compound; symmetry; case; functional; remark; result
La5Sb4P; R3m; (10-14) surface; ML-r2SCAN+rVV10; -; surface energy σ 0.79 J/m2
Br6 Te2 Tl1 Y3(10-14) surface; R3m, no. 160; -; ML-r2SCAN+rVV10; -; ionization potential (IP) 5.70 eV
a-Te53As20Se17Ga10; -; -; ML-HSE06; a learned potential made the glass; predicted gap without tail states 1.40 eV
Ca2 Pd1 Ru1 Sn4(115) surface; Amm2, no. 38; -; ML-r2SCAN; -; surface energy σ 0.87 J/m2
a-Zr0.68La0.32O1.34N0.33; -; -; ML-r2SCAN; a learned potential made the glass; static dielectric constant ε0 26.2
ZnAl2S4 (zinc thioaluminate); Fd-3m, no. 227; Mg-for-Al substitution (MgAl); ML-r2SCAN with HSE06 band edges; further charges may be stable; transition level ε(−/0) measured from the VBM 0.40 eV
O12 Sb5 Y3; I-43m, no. 217; -; ML-DD-r2SCANH; -; predicted Eg 4.97 eV
Cu1 Sb2 Sn2; R3, no. 146; -; ML-r2SCAN+rVV10; -; predicted Eg 0.00 eV